ML estimates for materials that may not exist (not calculations)

ML-r2SCAN predicts that one silver and one indium atom with their lattice sites swapped in Ti3Ag2In3 (Immm, #71) (charge: 0) has an E_f (close antisite pair) of 0.22 eV.

ML-r2SCAN predicts that one aluminum and one gallium atom with their lattice sites swapped in Cu2GaAlO4 (P-3m1, #164) (charge: 0) has an E_f (close antisite pair) of -0.12 eV.

ML-r2SCAN predicts that Bi and La on each other's sites in LaBiS4 (C2/c) (charge: 0) has an E_f (close antisite pair) of 0.69 eV.

ML-r2SCAN+rVV10 gives B and Ga on each other's sites in Ga7BSb8 (P-1) (charge: 0) an E_f (close antisite pair) of 1.48 eV.

ML-r2SCAN+rVV10 predicts that one germanium and one selenium atom with their lattice sites swapped in GeSe2 (I-42d, #122) (charge: 0) has an E_f (close antisite pair) of 2.84 eV.

ML-r2SCAN gives one nickel and one tin atom with their lattice sites swapped in LaNi5Sn (P63/mmc, #194) (charge: 0) an E_f (close antisite pair) of 1.26 eV.

ML-r2SCAN+rVV10 predicts that one germanium and one zinc atom with their lattice sites swapped in GeZnS2 (Cm, #8) (charge: 0) has an E_f (close antisite pair) of 0.69 eV.

ML-r2SCAN gives one calcium and one germanium atom with their lattice sites swapped in Ca4GeO6 (R-3c, #167) (charge: 0) an E_f (close antisite pair) of 3.58 eV.